Estimated by a model fitted to DFT

crystal	method	remark	result
Pnnm CuSe2(010) on Pnma TiB(001)	estimated r2SCAN+rVV10	-	work of separation (WoS) 3.26 J/m2
film of cubic K2O (111) on rhombohedral KTbS2 (0001)	estimated r2SCAN+rVV10	-	work of separation (WoS) 0.7 J/m2
film of cubic YPt3 (111) on rhombohedral CaPtF6 (01-12)	estimated r2SCAN+rVV10	this method failed a lab check: work of separation	work of separation (WoS) 1.24 J/m2
film of wurtzite CuI (11-20) on tetragonal HfO2 (001)	estimated r2SCAN+rVV10	-	work of separation (WoS) 0.26 J/m2
film of Heusler Co2FeGa (100) on tetragonal Cu2ZnSnSe4 (100)	estimated r2SCAN+rVV10	this method failed a lab check: work of separation	work of separation (WoS) 2.36 J/m2
film of orthorhombic ZrPtGe (001) on orthorhombic Pd7Se4 (010)	estimated r2SCAN+rVV10	-	work of separation (WoS) 2.82 J/m2
film of tetragonal TiAl (101) on hexagonal ZrB2 (0001)	estimated r2SCAN+rVV10	-	work of separation (WoS) 5.38 J/m2
film of cubic HoTl (110) on C15 YPt2 (110)	estimated r2SCAN+rVV10	-	work of separation (WoS) 3.12 J/m2
film of hexagonal Ti2GaC (0001) on cubic Rb2SnCl6 (111)	estimated r2SCAN+rVV10	this method failed a lab check: work of separation	work of separation (WoS) 2.49 J/m2
film of trigonal Sc2C (0001) on cubic RhSi (100)	estimated r2SCAN+rVV10	-	work of separation (WoS) 3.49 J/m2
film of tetragonal Ta3B2 (110) on orthorhombic Si2N2O (010)	estimated r2SCAN+rVV10	this method failed a lab check: work of separation	work of separation (WoS) 2.97 J/m2
film of cubic SrMg (110) on double perovskite Ca3WO6 (10-1)	estimated r2SCAN+rVV10	this method failed a lab check: work of separation	work of separation (WoS) 1.77 J/m2
film of CsCl-type PrCd (110) on fluorite-type RaF2 (111)	estimated r2SCAN+rVV10	this method failed a lab check: work of separation	work of separation (WoS) 0.75 J/m2
film of trigonal TiTe2 (0001) on orthorhombic Ru2Si (001)	estimated r2SCAN+rVV10	-	work of separation (WoS) 1.27 J/m2
I4/m Nb4N5(001) on Cmce P(010)	estimated r2SCAN+rVV10	this method failed a lab check: work of separation	work of separation (WoS) 0.86 J/m2
film of β-Mo2N (001) on cubic Ti2C (100)	estimated r2SCAN+rVV10	-	work of separation (WoS) 5.2 J/m2
film of rhombohedral MoS2 (0001) on ilmenite-type CaSnO3 (10-14)	estimated r2SCAN+rVV10	-	work of separation (WoS) 0.43 J/m2
film of α-Cr2O3 (0001) on rhombohedral GeSb2Te4 (0001)	estimated r2SCAN+rVV10	-	work of separation (WoS) 0.53 J/m2
K (110) in contact with GaPO4 (01−12)	estimated r2SCAN+rVV10	this method failed a lab check: a work of adhesion's change between two substrates	interfacial cleavage energy 1.57 J/m2
Be(0001) on SrHfO3(001) (orthorhombic perovskite structure)	estimated r2SCAN+rVV10	this method failed a lab check: a work of adhesion's change between two substrates	interfacial cleavage energy 1.41 J/m2
film of cubic PbS (110) on cubic SrF2 (110)	estimated r2SCAN+rVV10	-	work of separation (WoS) 0.64 J/m2
Al (001) in contact with Ta2O5 (111)	estimated r2SCAN+rVV10	this method failed a lab check: a work of adhesion's change between two substrates	interfacial cleavage energy 0.97 J/m2
film of L21 Co2FeAl (100) on orthorhombic BiInO3 (100)	estimated r2SCAN+rVV10	this method failed a lab check: work of separation	work of separation (WoS) 2.26 J/m2
P4/mmm TiAl(110) on Pm-3m TbHg(100)	estimated r2SCAN+rVV10	-	work of separation (WoS) 2.61 J/m2